Surrogate-model predictions

Task: estimate the ML-predicted HSE06 result for a magnesium dopant on a gallium site adjacent to an interstitial hydrogen atom in wurtzite GaN (No. 186).
Answer: pairing energy (positive = bound) for Mg_Ga⁻ + H_i⁺ ⇌ (Mg_Ga–H_i)⁰ 1.12 eV

Q: What does surrogate HSE06 give for Mo on Ga's site next to Ti on Ga's site in zinc-blende GaAs (F-43m)?
A: The pairing energy (positive = bound) for Mo_Ga⁰ + Ti_Ga⁰ ⇌ (Mo_Ga–Ti_Ga)⁰ is 0.27 eV.

Task: estimate the surrogate HSE06 result for oxygen at a substitutional site adjacent to an interstitial beryllium atom in diamond-cubic Ge.
Answer: pairing energy (positive = bound) for O_Ge⁰ + Be_i⁰ ⇌ (O_Ge–Be_i)⁰ 2.18 eV

Q: What does ML-predicted HSE06 give for an aluminum dopant on a germanium site adjacent to an indium dopant on a germanium site in rutile GeO2?
A: The pairing energy (positive = bound) for Al_Ge⁻ + In_Ge⁻ ⇌ (Al_Ge–In_Ge)²⁻ is -0.41 eV.

Task: estimate the ML-estimated HSE06 result for La on Al's site next to S on O's site in α-Al2O3 (R-3c).
Answer: pairing energy (positive = bound) for La_Al⁺ + S_O³⁺ ⇌ (La_Al–S_O)⁴⁺ 1.87 eV

Task: estimate the ML-predicted HSE06 result for a germanium dopant on a zinc site adjacent to a silicon dopant on an indium site in InGaZnO4 (No. 10) (ordered alloy).
Answer: pairing energy (positive = bound) for Ge_Zn²⁺ + Si_In⁺ ⇌ (Ge_Zn–Si_In)³⁺ -0.43 eV

Task: estimate the surrogate HSE06 result for an arsenic dopant on a nitrogen site adjacent to an interstitial hydrogen atom in h-BN (No. 194).
Answer: pairing energy (positive = bound) for As_N⁰ + H_i⁺ ⇌ (As_N–H_i)⁺ 1.1 eV

Task: estimate the ML-estimated HSE06 result for a lanthanum dopant on a tungsten site adjacent to a strontium dopant on a tungsten site in 2H-WS2.
Answer: pairing energy (positive = bound) for La_W⁰ + Sr_W⁰ ⇌ (La_W–Sr_W)⁰ 1.53 eV